Neural-network predictions (not calculations)

With ML-r2SCAN+rVV10, we obtain for the (001) surface of AcOF in P4/nmm a valence band maximum below the vacuum level of 5.78 eV. With ML-r²SCAN, we obtain for GdLuTi4Tl2O12(1 1 0) in I222, orthorhombic a valence band maximum below the vacuum level of 5.71 eV. With ML-r2SCAN+rVV10, we obtain for AgSbP2S6(0 0 1) in P-1, triclinic a valence band maximum below the vacuum level of 6.06 eV. With ML-r2SCAN+rVV10, we obtain for TmAgSe2(0 0 1) in P-42_1m, tetragonal (remark: 4f levels left out) a valence band maximum below the vacuum level of 5.51 eV. With ML-r2SCAN+rVV10, we obtain for RaCd2P2(01-11) in P-3m1, trigonal a valence band maximum below the vacuum level of 3.65 eV. With ML-r²SCAN, we obtain for GaNbO4(2 1 0) in P1, triclinic a valence band maximum below the vacuum level of 7.37 eV. Calculations on Mg2ZnN2(1 0 1) in I4/mmm, tetragonal with ML-r²SCAN yield a valence band maximum below the vacuum level of 3.98 eV. Calculations on Ac3GaAs6(1 1 1) in Cmc2_1, orthorhombic with ML-r2SCAN+rVV10 yield a valence band maximum below the vacuum level of 3.97 eV. Calculations on Ca2PtTi2O8(1 0 0) in C2/m, monoclinic with ML-r²SCAN yield a valence band maximum below the vacuum level of 3.40 eV. With ML-r²SCAN, we obtain for BeInAlSiN4(0 1 0) in P-1, triclinic a valence band maximum below the vacuum level of 5.28 eV. With ML-r2SCAN+U, we obtain for ScCaO3(0 1 1) in Cmme, orthorhombic a valence band maximum below the vacuum level of 5.43 eV. With ML-r2SCAN+rVV10, we obtain for BiSbTe3(0 0 1) in P2_1/m, monoclinic a valence band maximum below the vacuum level of 5.36 eV. Calculations on the (010) surface of Lu2Sn2O7 in P-1 with ML-r²SCAN yield a valence band maximum below the vacuum level of 6.54 eV. With ML-r²SCAN, we obtain for In2SeS2(1 3 2) in Pnma, orthorhombic a valence band maximum below the vacuum level of 6.25 eV. Calculations on AgMg2AlSe4(1 1 0) in Pmn2_1, orthorhombic with ML-r²SCAN yield a valence band maximum below the vacuum level of 6.08 eV. With ML-r²SCAN, we obtain for the (110) surface of YAgHfS4 in P4122 a valence band maximum below the vacuum level of 5.77 eV.